Approximate values: calculated results with some random noise added.

If you need the upper-bound migration barrier for 2D percolation within the (0 1 0) plane for diffusion of interstitial Mn in polar orthorhombic HfO₂ (3+ charge state, unpaired electrons: 4) (remark: r2SCAN's barrier changed by +0.44 eV from the smaller supercell to the larger, so it may not be converged in the cell's size), approximate DFT-r2SCAN gives 2.5 eV.
For diffusion of interstitial B in rhombohedral YOF (1- charge state) (remark: At the lowest form the closed shell isn't the lowest electronic state), we find the approximate DFT-r2SCAN upper bound on the 3D migration barrier to be about 1.97 eV.
Evaluating the upper bound on the 3D migration barrier for diffusion of interstitial W in corundum Al₂O₃ (2+ charge state, unpaired electrons: 2) (remark: 1 of the search's elastic bands or relaxations gave no result, which could hide a lower path) with approximate DFT-r2SCAN gives about 3.81 eV.
Estimated upper bound on the 3D migration barrier for diffusion of interstitial H in monoclinic HfO₂ (1- charge state) (remark: The r2SCAN search in the smaller supercell gave a path whose top lies 0.5 eV above this path's highest saddle in that same cell) (approximate DFT-r2SCAN): about 1.7 eV.
For the upper-bound migration barrier for 2D percolation within the (1 0 0) plane of the Sc–vacancy pair moving on the Hf sublattice in monoclinic HfO₂ (5- charge state) (remark: The guest and the vacancy have formal charges of one sign, so they may repel, and be kept together only by the definition), approximate DFT-r2SCAN yields about 2.8 eV.
The value we adopt for the approximate DFT-r2SCAN upper bound on the 3D migration barrier of the Sc–vacancy pair moving on the La sublattice in hexagonal La₂O₃ (3- charge state) is 1.8 eV.
If approximate DFT-r2SCAN is used for diffusion of interstitial N in hexagonal La₂O₃ (3+ charge state), the resulting upper bound on the 3D migration barrier is 1.8 eV.
For Au migration by the interstitial mechanism in La2O3 (P-3m1, hexagonal, charge -1) (remark: In r2SCAN a form with the displaced host atom further from the guest, or the host further rearranged, lies up to 0.2 eV below the lowest compact form), the approximate DFT-r2SCAN upper bound on the 3D migration barrier is about 1.80 eV.
The upper bound on the 3D migration barrier obtained with approximate DFT-r2SCAN for diffusion of interstitial Ga in zircon-type ZrSiO₄ (1+ charge state) is 2.0 eV.
Estimated upper bound on the 3D migration barrier for Nb migration by the vacancy mechanism in Ti (P63/mmc, hcp, on Ti's site, paired with a vacancy of Ti) (approximate DFT-r2SCAN): about 0.6 eV.
The approximate DFT-r2SCAN number for the upper bound on the 3D migration barrier of the F–vacancy pair moving on the O sublattice in hexagonal La₂O₃ (3+ charge state) (remark: The guest and the vacancy have formal charges of one sign, so they may repel, and be kept together only by the definition) is 0.81 eV.
Within the approximate DFT-r2SCAN approximation, the upper bound on the 3D migration barrier for diffusion of interstitial Ti in ordered ferroelectric Hf₀.₅Zr₀.₅O₂ (4+ charge state) (remark: The lowest form's or the saddle's largest moves, in the smaller cell and then in HSE06, add up to over 0.8 Å, so HSE06's value is less sure) takes the value 3.2 eV.
The approximate DFT-r2SCAN upper bound on the 3D migration barrier for diffusion of interstitial Sn in monoclinic HfO₂ (4+ charge state) is 2.6 eV.
The approximate DFT-r2SCAN functional places the upper-bound migration barrier for 2D percolation within the (2 0 1) plane for diffusion of interstitial La in β-Ga₂O₃ (3+ charge state) (remark: r2SCAN's barrier changed by +0.32 eV from the smaller supercell to the larger, so it may not be converged in the cell's size; In r2SCAN a form with the displaced host atom further from the guest, or the host further rearranged, lies up to 0.8 eV below the lowest compact form; The r2SCAN search in 90 sites also met a path whose top is at only about 1.1 eV) at about 2.3 eV.
Property: upper bound on the 3D migration barrier; system: diffusion of interstitial In in ordered ferroelectric Hf₀.₅Zr₀.₅O₂ (3+ charge state) (remark: r2SCAN's barrier changed by +0.40 eV from the smaller supercell to the larger, so it may not be converged in the cell's size); approximate DFT-r2SCAN value: about 2.71 eV.
The upper bound on the 3D migration barrier for the S–vacancy pair moving on the Si sublattice in 4H-SiC (1+ charge state, unpaired electrons: 1), according to approximate DFT-r2SCAN, is 6.2 eV.
For the upper bound on the 3D migration barrier of F migration by the interstitial mechanism in Ga2O3 (C2/m, β-phase, charge -1), approximate DFT-r2SCAN yields about 1.6 eV.
